Estimated by a model fitted to DFT

At the surrogate HSE06 level, the nearest-neighbour pair of W on the Ga sublattice and Br occupying one O site in β-Ga2O3 shows a binding energy with the Fermi level at the conduction band's bottom of 0.07 eV.